Neural-network predictions for possibly hypothetical materials.

an ML model of a dielectric-dependent hybrid + SOC gives the PbHf$_{0.75}$Ti$_{0.25}$O$_3$/yttrium scandate interface (substrate: YLuO$_3$(001)) (remark: this method failed a lab check) an electron barrier from the first layer into the second of 2.63 eV.
an ML model of a dielectric-dependent hybrid + SOC gives the strontium stannate/strontium titanate interface (substrate: PbHf$_{0.25}$Ti$_{0.75}$O$_3$(001)) (remark: this method failed a lab check) an electron barrier from the first layer into the second of -0.12 eV.
an ML model of a dielectric-dependent hybrid + SOC gives the Ba0.5Sr0.5Hf0.25Ti0.75O3/BiAlxSc1−xO3 (x = 0.25) heterojunction grown on AgTa0.25Nb0.75O3(001) (remark: this method failed a lab check) an electron barrier from the first layer into the second of 0.81 eV.
an ML model of a dielectric-dependent hybrid + SOC predicts that BaSnO3/BaZr0.75Ge0.25O3 on PrScO3(001) (remark: this method failed a lab check) has an electron barrier from the first layer into the second of 2.32 eV.
an ML model of a dielectric-dependent hybrid + SOC gives the β-Al$_{0.25}$In$_{0.25}$Ga$_{1.5}$O$_3$/β-Al$_{1.25}$In$_{0.5}$Ga$_{0.25}$O$_3$ interface (substrate: β-Al$_{0.75}$Ga$_{1.25}$O$_3$($\bar{2}$01)) (remark: this method failed a lab check) an electron barrier from the first layer into the second of 0.49 eV.
an ML model of a dielectric-dependent hybrid + SOC gives the KNb$_{0.75}$Sb$_{0.25}$O$_3$/SrHf$_{0.25}$Sn$_{0.75}$O$_3$ interface (substrate: AgNbO$_3$(001)) (remark: this method failed a lab check) an electron barrier from the first layer into the second of 2.11 eV.
an ML model of a dielectric-dependent hybrid + SOC predicts that SrTiO3/BaSnO3 on LaScO3(001) (remark: this method failed a lab check) has an electron barrier from the first layer into the second of -0.70 eV.
an ML model of a dielectric-dependent hybrid + SOC gives β-In0.25Ga1.75O3/β-Al1.25In0.25Ga0.5O3 on β-Al1.5Ga0.5O3(−201) (remark: this method failed a lab check) an electron barrier from the first layer into the second of 0.87 eV.
an ML model of a dielectric-dependent hybrid + SOC predicts that the β-Al$_{0.25}$In$_{0.25}$Ga$_{1.5}$O$_3$/β-Al$_{1.25}$Ga$_{0.75}$O$_3$ interface (substrate: β-AlIn$_{0.25}$Ga$_{0.75}$O$_3$($\bar{2}$01)) (remark: this method failed a lab check) has an electron barrier from the first layer into the second of 0.92 eV.
an ML model of a dielectric-dependent hybrid + SOC gives the lead hafnate/SrHf$_{0.75}$Sn$_{0.25}$O$_3$ interface (substrate: SrHf$_{0.75}$Ti$_{0.25}$O$_3$(001)) (remark: this method failed a lab check) an electron barrier from the first layer into the second of 1.99 eV.
an ML model of a dielectric-dependent hybrid + SOC gives the Y$_{0.5}$Bi$_{0.5}$Al$_{0.25}$In$_{0.75}$O$_3$/barium stannate interface (substrate: PbSnO$_3$(001)) (remark: this method failed a lab check) an electron barrier from the first layer into the second of -2.11 eV.
an ML model of a dielectric-dependent hybrid + SOC predicts that the strontium stannate/Ba$_{0.5}$Pb$_{0.5}$Hf$_{0.75}$Sn$_{0.25}$O$_3$ interface (substrate: Sr$_{0.5}$Pb$_{0.5}$TiO$_3$(001)) (remark: this method failed a lab check) has an electron barrier from the first layer into the second of 0.65 eV.
an ML model of a dielectric-dependent hybrid + SOC gives SrTiO3/K0.5Na0.5Ta0.75Nb0.25O3 on SrSn0.5Ti0.5O3(001) (remark: this method failed a lab check) an electron barrier from the first layer into the second of -0.12 eV.
an ML model of a dielectric-dependent hybrid + SOC predicts that the La$_{0.5}$Bi$_{0.5}$AlO$_3$/lanthanum aluminate interface (substrate: BiAlO$_3$(001)) (remark: this method failed a lab check) has an electron barrier from the first layer into the second of 1.11 eV.
an ML model of a dielectric-dependent hybrid + SOC predicts that the β-In$_{0.5}$Ga$_{1.5}$O$_3$/β-AlIn$_{0.5}$Ga$_{0.5}$O$_3$ interface (substrate: β-Ga$_2$O$_3$(010)) (remark: this method failed a lab check) has an electron barrier from the first layer into the second of 0.54 eV.
an ML model of a dielectric-dependent hybrid + SOC predicts that the β-In$_{0.5}$Ga$_{1.5}$O$_3$/β-Al$_{0.75}$Ga$_{1.25}$O$_3$ interface (substrate: β-Ga$_2$O$_3$($\bar{2}$01)) (remark: this method failed a lab check) has an electron barrier from the first layer into the second of 0.76 eV.
an ML model of a dielectric-dependent hybrid + SOC gives the strontium titanate/silver niobate interface (substrate: BaGeO$_3$(001)) (remark: this method failed a lab check) an electron barrier from the first layer into the second of -0.64 eV.
an ML model of a dielectric-dependent hybrid + SOC gives the PbTi$_{0.25}$Ge$_{0.75}$O$_3$/sodium antimonate interface (substrate: K$_{0.5}$Ag$_{0.5}$NbO$_3$(001)) (remark: this method failed a lab check) an electron barrier from the first layer into the second of -1.24 eV.
an ML model of a dielectric-dependent hybrid + SOC gives the β-Al$_{1.25}$In$_{0.5}$Ga$_{0.25}$O$_3$/β-AlIn$_{0.5}$Ga$_{0.5}$O$_3$ interface (substrate: β-Al$_{1.5}$In$_{0.25}$Ga$_{0.25}$O$_3$(001)) (remark: this method failed a lab check) an electron barrier from the first layer into the second of -0.32 eV.
an ML model of a dielectric-dependent hybrid + SOC gives β-Ga2O3/β-Al0.5In0.5GaO3 on β-Al1.5In0.5O3(001) (remark: this method failed a lab check) an electron barrier from the first layer into the second of -0.02 eV.
an ML model of a dielectric-dependent hybrid + SOC predicts that the PbTi$_{0.25}$Ge$_{0.75}$O$_3$/lanthanum aluminate interface (substrate: KTa$_{0.75}$Sb$_{0.25}$O$_3$(001)) (remark: this method failed a lab check) has an electron barrier from the first layer into the second of 1.80 eV.
an ML model of a dielectric-dependent hybrid + SOC gives Ba0.5Sr0.5Sn0.25Ge0.75O3/Y0.5Bi0.5Sc0.25In0.75O3 on BaHf0.75Ti0.25O3(001) (remark: this method failed a lab check) an electron barrier from the first layer into the second of 2.97 eV.
an ML model of a dielectric-dependent hybrid + SOC predicts that the β-In$_{0.5}$Ga$_{1.5}$O$_3$/β-Ga$_2$O$_3$ interface (substrate: β-Ga$_2$O$_3$(010)) (remark: this method failed a lab check) has an electron barrier from the first layer into the second of 0.50 eV.
an ML model of a dielectric-dependent hybrid + SOC predicts that the sodium tantalate/Sr$_{0.5}$Pb$_{0.5}$TiO$_3$ interface (substrate: KTaO$_3$(001)) (remark: this method failed a lab check) has an electron barrier from the first layer into the second of -0.36 eV.